Surrogate-model predictions

At the ML-HSE06 level, a single C interstitial next to the Cd_Hf substitutional defect in monoclinic HfO2 (P21/c) (remark: shallow levels aren't counted) shows a transition level above valence band (-1/-2) of 3.7 eV.